Surrogate-model predictions

We ran estimated HSE06 on a Re_Hf-Mn_i pair in monoclinic hafnia (P21/c, No. 14) and found that its association energy (neutral pair from neutral constituents, positive = bound) is 0.78 eV.
We ran surrogate HSE06 on a Br_O-Ga_In pair in c-indium(III) oxide and found that its association energy ((Br_O-Ga_In)••• formed from Br_O••• + Ga_In×, positive = bound) is 0.66 eV.
When a Si_Zr-Be_i pair in monoclinic zirconium dioxide is calculated with ML-predicted HSE06, the association energy ((Si_Zr-Be_i)•• formed from Si_Zr× + Be_i••, positive = bound) is 1.1 eV.
We ran ML-estimated HSE06 on Ga on Mg's site next to La on Mg's site in MgO (Fm-3m) and found that its association energy ((Ga_Mg-La_Mg)× formed from Ga_Mg′ + La_Mg•, positive = bound) is 0.73 eV.
When an In_C-N_C pair in 4H-silicon carbide is calculated with estimated HSE06, the association energy ((In_C-N_C)•• formed from In_C• + N_C•, positive = bound) is 0.1 eV.
When a K_i-Ni_i pair in wurtzite gallium nitride is calculated with ML-predicted HSE06 (remark: shallow levels aren't counted), the charge-state transition level (3+/2+) referenced to the VBM is 0.37 eV.
We ran surrogate r2SCAN on Ru_i diffusion in zinc-blende cadmium telluride (charge state +1) and found that its migration barrier is 0.57 eV.
We ran ML-r2SCAN on interstitial vanadium diffusion in diamond-cubic germanium (charge state 0) and found that its migration barrier is 1.08 eV.
When Pd_i diffusion in α-quartz germania (charge state +1) is calculated with ML-HSE06, the migration barrier is 0.44 eV.
We ran ML-predicted HSE06 on a S_N-Li_i pair in wurtzite aluminum nitride (P63mc, No. 186) and found that its association energy ((S_N-Li_i)× formed from S_N× + Li_i• + e⁻, positive = bound) is 1.13 eV.
We ran ML-predicted r2SCAN on W_i diffusion in tetragonal STO (charge state +4) and found that its migration barrier is 2.76 eV.
We ran ML-HSE06 on Ba on Al's site next to P on Al's site in zinc-blende AlAs (F-43m) (remark: shallow levels aren't counted) and found that its charge-state transition level (2+/+) referenced to the VBM is 0.23 eV.